Estimates for ideal, clean interfaces

{"compound": "rhombohedral Ga2O3(01-12) with a cubic VH2(111) overlayer", "method": "ML-predicted r²SCAN+rVV10", "remark": "this method failed a lab check: work of separation", "ideal work of separation (W_sep) [J/m^2]": 1.65}
{"compound": "CsCl-type NdHg(110) with a cubic LuMg(110) overlayer", "method": "ML-predicted r²SCAN+rVV10", "ideal work of separation (W_sep) [J/m^2]": 2.21}